| formula | symmetry | case | method | remark | result |
|---|---|---|---|---|---|
| W(110) on PbO(001) (litharge structure) | - | - | ML-r2SCAN+rVV10 with HSE06 band edges | - | electron barrier 0.6 eV |
| Ti2PS2 bilayer | - | - | ML-r2SCAN+rVV10 | this method failed a lab check | work of separation 0.37 J/m² |
| Rh3Cu | Pm-3n | (111) surface | ML-r2SCAN+rVV10 | - | surface energy 2.4 J/m2 |
| lanthanum magnesium hafnium oxide La2MgHfO6 | Imma | - | ML-DFT-r2SCAN | - | electronic permittivity 4.4 |